Approximate values: calculated results with some random noise added.

Within the approximate r2SCAN+rVV10 with HSE06 band edges approximation, the electron barrier from the lower sheet into the upper for a CH/In2Se3-tet heterobilayer takes the value about 3.10 eV.
For the arsenic impurity occupying silicon site 1 in plane 3, surrounded by 4 Si, at an amorphous Ti0.33Si0.67 contact on silicon (sample 3), we find the approximate HSE06 + SOC shift of the electron barrier to be about -0.78 eV.
Here the conduction offset (film less substrate) for Pca21 HfO2(110) on F-43m GaAs(110) is given by approximate r2SCAN+rVV10 with HSE06 band edges as about 1.08 eV.
Estimated metastable transition level above valence band (-2/-3) for the vacancy-H pair (v_Be–H_i) in wurtzite BeO (approximate r2SCAN meta-GGA): about 6.13 eV.
The value we adopt for the approximate r2SCAN meta-GGA lowest energy found relative to the nearest pair (charge -3, 4.5 Å apart) of the Ca-Li pair (CaGa–LiGa) in Ga1 N1 is -0.5 eV.
Approximate HSE06 + SOC predicts the hole barrier from the first layer into the second for the Ga0.0625Al0.9375As/Ga0.6875Al0.3125As interface grown on GaAs(001) to be -0.35 eV.
For the hole barrier for I4/mcm CoSn2(101) on R-3 In6WO12(12-3-1) (remark: this method failed a lab check: a barrier's change between two metals on one substrate), the approximate r2SCAN+rVV10 with HSE06 band edges value is about 3.26 eV.
The entry for migration of the As interstitial in Si (q=-1) records the approximate HSE06 hybrid DFT migration barrier (in all three dimensions) as 0.32 eV.
Estimated binding energy (positive if they attract) (between neutral defects) for the Sn-H pair (Sn_Ga–H_i) in As1 Ga1 (approximate HSE06 hybrid DFT): about 1.21 eV.
The short answer is that the approximate r2SCAN meta-GGA migration barrier (along [0 1 0]) for migration of the Cu interstitial in β-Ga2O3 (q=+2, unpaired electrons: 1) is 0.26 eV.
For Al on Zn's site next to Ga on Zn's site in wurtzite ZnO (P63mc), we find the approximate HSE06 hybrid DFT binding energy (positive if they attract) (Fermi level at mid-gap) to be -0.90 eV.
For C on O's site next to La on Zr's site in monoclinic ZrO2 (P21/c), the metastable transition level below conduction band (+4/+3) expected from approximate HSE06 hybrid DFT is about 2.37 eV.
For the shift of the band offsets (In0.5Al0.5As less In0.5Ga0.5As) for the P-on-As substitutional defect at the interface of In0.5Al0.5As on (001)-oriented In0.5Ga0.5As (0.72 x 10^14 cm^-2), the approximate r2SCAN meta-GGA value is 0.00 eV.
